{"compound": "strontium titanium oxide (Sr3Ti2O7)", "space_group": "#8", "method": "ML-DFT-r2SCAN", "Poisson ratio": 0.267}
{"compound": "RuPd4 intermetallic", "space_group": "#87", "method": "ML-DFT-r2SCAN", "Poisson ratio": 0.335}
{"compound": "Ta5RuPt4", "space_group": "P4/mmm", "method": "ML-DFT-r2SCAN", "Poisson ratio": 0.318}
{"compound": "Zr3O3N2", "space_group": "Cmcm", "method": "ML-DFT-r2SCAN", "Poisson ratio": 0.322}
{"compound": "Sc10Ga15Ni6Ir4 intermetallic", "space_group": "#136", "method": "ML-DFT-r2SCAN", "Poisson ratio": 0.273}
{"compound": "niobium nickel phosphide (NbNiP)", "space_group": "#62", "method": "ML-DFT-r2SCAN", "Poisson ratio": 0.299}
{"compound": "Be2SiC2", "space_group": "#73", "method": "ML-DFT-r2SCAN", "Poisson ratio": 0.153}
{"compound": "Zr5In4Ag", "space_group": "P4/mmm", "method": "ML-DFT-r2SCAN", "Poisson ratio": 0.285}